Approximate values from a learned model for possibly hypothetical materials (not simulated directly):

Calculations on Fe7Cu8GeO16 in I4mm with ML-r2SCAN+U yield a saturation magnetisation μ_0M_s of 0.003 T.